CsRb$_2$TaPo$_4$ (I$\bar{4}$2m) by ML-r²SCAN shifted to the HSE06 gap+SOC -> birefringence at a wavelength of 589 nm 0.09